# Estimates from a network trained on simulations for materials that may not exist (not simulated directly)

formula, space group, system, functional, remark, result
amorphous As0.05Sb0.16Se0.79, -, -, ML-r2SCAN meta-GGA, a learned potential made the glass, static dielectric constant 15.2
Mg5Cu11Ge2 (1 1 0), "P4/mmm, no. 123", -, ML-r2SCAN meta-GGA, -, surface energy 1.13 J/m2
NiMnTi2O6 (10-17), "R3, no. 146", -, ML-r2SCAN+U, -, ionization potential 5.75 eV
ScHfPd4Ga2, P-6m2, (11-21) surface, ML-r2SCAN meta-GGA, -, surface energy 1.59 J/m2
Tm2Mg3Zn, "F-43m, no. 216", -, ML-r2SCAN meta-GGA, -, bulk modulus 51.3 GPa
La4Ti2Si2As5O22, "P-1, no. 2", -, ML-r2SCAN+U and HSE06, -, electronic permittivity 3.60
Hf in Cu at 400 K, -, -, ML-r2SCAN meta-GGA, -, free energy of segregation to grain boundaries -0.88 eV
GaCrO4Cl (1 0 0), "P-1, no. 2", -, an ML model of the study of adsorption in HSE06+D4 (starting from r2SCAN's structures), -, adsorption energy of S by HSE06+D4 1.02 eV
HgBi2Ru2N4O18, "P-421m, no. 113", -, ML-r2SCAN+rVV10, -, shear modulus 20.9 GPa
RbPd4Se2 (0 4 1), "Cmmm, no. 65", -, ML-r2SCAN+rVV10, -, work function 4.00 eV
amorphous Ge0.16Sb0.05Se0.79, -, -, ML-r2SCAN+D3, a learned potential made the glass, predicted gap without tail states 1.64 eV
amorphous Ge0.25Si0.05Sb0.05Te0.08Se0.57, -, -, ML-r2SCAN+D3, a learned potential made the glass, formation energy -0.18 eV/atom
LiMn4N4, I4/m, -, ML-DFT (PBEsol), -, resistivity at 300 K 91 μΩ cm
Pr(HCO2)3 (01-12), "R3m, no. 160", from the bulk band edges, ML-r2SCAN meta-GGA, 4f levels left out, ionization potential 6.77 eV
InFe4Al8, "I4/mmm, no. 139", -, ML-DFT (PBEsol), -, resistivity at 300 K 26.2 μΩ cm
HfTiH, "C2/m, no. 12", -, ML-HSE06 hybrid DFT, -, predicted band gap 0.00 eV
cubic CuCl(110)/orthorhombic SiSe2(110) interface, -, -, ML-r2SCAN+rVV10 with HSE06 band edges, -, valence offset (film less substrate) 1.06 eV
"tetragonal MgGeP2(001)/tetragonal PtS(112) stack, coincidence cell 2", -, -, ML-r2SCAN+rVV10, this method failed a lab check, work of separation 1.83 J/m²
"amorphous MgO–In2O3–Y2O3 (90.7 mol% MgO, 5.5 mol% In2O3, 3.8 mol% Y2O3)", -, -, ML-HSE06 hybrid DFT, a learned potential made the glass, predicted gap with tail states 4.09 eV
ThPtO4, "I41/amd, no. 141", -, ML-r2SCAN meta-GGA, -, mean lattice thermal conductivity with one isotope of each element at 300 K by the Boltzmann equation in r2SCAN 17.8 W/(m K)
RbCdGeP2, "P-4, no. 81", -, ML-HSE06 hybrid DFT, -, predicted band gap 1.54 eV
amorphous Fe0.73Co0.1Nb0.09P0.08, -, -, ML-r2SCAN meta-GGA, a learned potential made the glass, formation energy 0.01 eV/atom
LaPd3Ge2, "C2/m, no. 12", -, ML-r2SCAN meta-GGA, -, formation energy -0.82 eV/atom
amorphous W0.73Ba0.15Lu0.12O2.52, -, -, ML-r2SCAN meta-GGA, a learned potential made the glass, static dielectric constant 10.2
Na3HgFe2(PO4)3, "Imm2, no. 44", -, ML-r2SCAN+U, without LO-TO splitting, highest zone-center phonon 1134 cm-1
Sr4Mo3WO16, "Pm, no. 6", -, ML-r2SCAN meta-GGA, -, electron effective mass 6.1 m_e
orthorhombic BaI2(001)/cubic ZrO2(111) interface, -, -, ML-r2SCAN+rVV10 with HSE06 band edges, -, valence offset (film less substrate) 1.86 eV
InBe4Ga7Mo4N16, "I-4, no. 82", -, ML-r2SCANh, -, predicted band gap 1.46 eV
SrMn(PO4)2, "Pmc21, no. 26", -, ML-r2SCAN+U, -, hole mass 5.4 m_e
ZrSiSe/1L WS2 junction, -, -, ML-r2SCAN+rVV10, -, unrelaxed work of separation 0.30 J/m²
Cu5Cd2AlSi7, "R3m, no. 160", "neutral Cd vacancy, Cd-rich growth conditions", ML-r2SCAN meta-GGA, -, formation energy 0.44 eV
Zr2AlC, "R-3m, no. 166", -, ML-r2SCAN meta-GGA, without LO-TO splitting, highest zone-center phonon 571 cm-1